Approximate values: calculated results with some random noise added.

System: a film of orthorhombic Sr2Ta2O7 (010) on cubic Mg2Ge (110); functional: approximate r²SCAN+rVV10 with HSE06 band edges; valence-band edge of Sr2Ta2O7 above that of Mg2Ge: -4.22 eV.
The approximate r²SCAN with HSE06 band edges value of the p-type Schottky barrier for Ho on GaAs(001) (remark: this method failed a lab check: a barrier's change between two contacts on one III–V crystal; this method failed a lab check: a barrier's change between two nitrides or other such compounds on Si or Ge; 4f levels left out) is about 1.06 eV.
We report the approximate DFT (r2SCAN) energy on the Ga site in the eighth atomic layer of GaAs relative to the main interface site for Al- or Ga-site Sc at the Al0.5Ga0.5As-on-GaAs(001) interface (impurity sheet density 1.56×10¹⁴ cm⁻²) as about 0.14 eV.
Estimated dopant energy on the Si lattice site in the second Si atomic layer from the interface, relative to the primary interface site for an interfacial C_Ge or C_Si defect in the Si0.75Ge0.25/Si(110) heterostructure (impurity sheet density 1.19×10¹⁴ cm⁻²) (remark: the alloy is an ordered stand-in) (approximate DFT (r2SCAN)): 0.0 eV.
The approximate DFT (r2SCAN) value of the energy of the highest-lying transition state in which the impurity atom moves for vacancy-mediated Li diffusion on the Zn sublattice in ZnTe (F-43m, zinc-blende, -3 charge state) (remark: The guest and the vacancy have formal charges of one sign, so they may repel, and be kept together only by the definition) is about 0.16 eV.
For the Si/Si0.75Ge0.25(001) heterostructure with Te replacing an interfacial Ge or Si atom (impurity sheet density 1.66×10¹⁴ cm⁻²) (remark: the alloy is an ordered stand-in), the approximate DFT (r2SCAN) energy change on moving the impurity from the main interface site to a substitutional site in the first silicon atomic layer is about 0.0 eV.
At the approximate r²SCAN+rVV10 with HSE06 band edges level, the conduction-band edge of WSTe above that of PdSe2 for a WSTe/PdSe2 van der Waals heterostructure is 0.71 eV.
Approximate hybrid DFT (HSE06) predicts the metastable (−1/−2) CTL above the VBM for the V_Hf–F_O pair in HfSiO4 (I4_1/amd) to be about 2.5 eV.
The approximate r²SCAN+rVV10 with HSE06 band edges result for the n-type Schottky barrier of Fm-3m Rh2P(100) on P63/mmc WS2(0001) (remark: this method failed a lab check: a barrier's change between two metals on one substrate) is 0.9 eV.
The approximate hybrid DFT (HSE06) value of the metastable (0/−1) CTL below the CBM for the H_i–Si_C pair in 4H-SiC (P6_3mc) is 1.69 eV.
With exchange and correlation described by approximate hybrid DFT (HSE06), the interface segregation energy with respect to a bulk-like site in In0.5Ga0.5P for Te substituting for P at the In0.5Al0.5P/In0.5Ga0.5P(001) heterointerface (impurity sheet density 1.55×10¹⁴ cm⁻²) is 0.04 eV.
For the junction between K0.5Na0.5Ta0.75Nb0.25O3 and LaAl0.75Sc0.25O3 (substrate: K0.5Na0.5Ta0.75Nb0.25O3(001)), the valence-band edge of K0.5Na0.5Ta0.75Nb0.25O3 above that of LaAl0.75Sc0.25O3 expected from approximate dielectric-dependent hybrid + SOC is 0.0 eV.
Result for N on O's site next to Y on Zr's site in monoclinic ZrO2 (P21/c), approximate DFT (r2SCAN) level, lowest energy found at a separation of 4.63 Å relative to the nearest-neighbor pair (charge state -2): about -0.24 eV.
Result for the Ga_As–Be_Ga pair in zincblende GaAs, approximate hybrid DFT (HSE06) level, binding energy E_b for neutral pair from neutral constituents (positive if bound): 1.1 eV.
The approximate DFT (r2SCAN) value of the energy of the highest-lying transition state in which the impurity atom moves for vacancy-mediated C diffusion on the O sublattice in Sc2O3 (Ia-3, bixbyite, neutral) is 2.10 eV.
